Estimated by a model fitted to DFT

* Pmn21 Cu2HgSiS4(110) on P42/mnm SnO2(100): ML-r2SCAN+rVV10 ideal work of separation (W_sep) 0.39 J m⁻²
* Nb6C5(11-1) on LaH2(111): ML-r2SCAN+rVV10 ideal work of separation (W_sep) 2.25 J m⁻²
* Re(10-10) on tetragonal GeO2(110): ML-r2SCAN+rVV10 (remark: this method failed a lab check: work of separation) ideal work of separation (W_sep) 1.91 J m⁻²
* R32 Ni3Se2(01-12) on Pnma Cr3C2(001): ML-r2SCAN+rVV10 ideal work of separation (W_sep) 2.65 J m⁻²
* NiSi(011) on CaCN2(11-20): ML-r2SCAN+rVV10 (remark: this method failed a lab check: work of separation) ideal work of separation (W_sep) 1.1 J m⁻²
* I4/m Nb4N5(001) on Pm-3m FeNi3(100): ML-r2SCAN+rVV10 ideal work of separation (W_sep) 3.1 J m⁻²
* Pd4Se(001) on ZrN(100): ML-r2SCAN+rVV10 ideal work of separation (W_sep) 2.89 J m⁻²
* ZrB12(100) on tetragonal ZrO2(001): ML-r2SCAN+rVV10 (remark: this method failed a lab check: work of separation) ideal work of separation (W_sep) 2.26 J m⁻²
* In(110) on PrOCl(001): ML-r2SCAN+rVV10 (remark: this method failed a lab check: work of separation) ideal work of separation (W_sep) 0.24 J m⁻²
* Mg(0001) on CuCl(100): ML-r2SCAN+rVV10 (remark: this method failed a lab check: work of separation) ideal work of separation (W_sep) 1.19 J m⁻²
* I41/amd Sn(110) on Fm-3m Cu(111): ML-r2SCAN+rVV10 ideal work of separation (W_sep) 2.07 J m⁻²
* NiAs(10-10) on V3Si(100): ML-r2SCAN+rVV10 ideal work of separation (W_sep) 3.3 J m⁻²